HfPd3–AlP(110) interface | ML-r2SCAN meta-GGA | interfacial energy γ 1.17 J m⁻²
Yb–H-terminated diamond(001) interface | ML-r2SCAN meta-GGA | interfacial energy γ 1.05 J m⁻²